Estimated by a model fitted to DFT

[surrogate r²SCAN+rVV10] cubic TaC(100) deposited on cubic YMg(110): W_sep = 2.62 J/m^2
[surrogate r²SCAN+rVV10] P63mc CdBr2(0001) [4H polytype] on P-31m PbSb2O6(11-20): W_sep = 0.22 J/m^2
[surrogate r²SCAN+rVV10] hexagonal NbSi2(0001) deposited on hexagonal NbN(10-12): W_sep = 3.8 J/m^2
[surrogate r²SCAN+rVV10] fcc Cu(100) deposited on rhombohedral AgScO2(01-12) (remark: this method failed a lab check: work of separation): W_sep = 1.34 J/m^2
[surrogate r²SCAN+rVV10] fcc Au(100) deposited on hexagonal K3P(0001) (remark: this method failed a lab check: work of separation): W_sep = 0.85 J/m^2
[surrogate r²SCAN+rVV10] Fm-3m GdSb(100) on Pm-3n Mo3Ga(100): W_sep = 2.8 J/m^2
[surrogate r²SCAN+rVV10] orthorhombic AgCuS(100) deposited on wurtz-stannite AgCd2GaS4(010): W_sep = 0.71 J/m^2
[surrogate r²SCAN+rVV10] bcc Ta(110) deposited on cubic SrMg(110): W_sep = 2.11 J/m^2
[surrogate r²SCAN+rVV10] β-Ta2N(11-2-1) deposited on delafossite PtCoO2(0001): W_sep = 6.71 J/m^2
[surrogate r²SCAN+rVV10] antiperovskite K3AuO(110) deposited on orthorhombic RuP2(010): W_sep = 0.59 J/m^2
[surrogate r²SCAN+rVV10] hexagonal Ru2B3(10-10) deposited on tetragonal Cu2ZnGeSe4(101) (remark: this method failed a lab check: work of separation): W_sep = 2.11 J/m^2
[surrogate r²SCAN+rVV10] cubic ErSb(100) deposited on orthorhombic Pd3S(110): W_sep = 2.24 J/m^2
[surrogate r²SCAN+rVV10] Ibam V6Si5(010) on P21/m Ir4Si5(001): W_sep = 3.56 J/m^2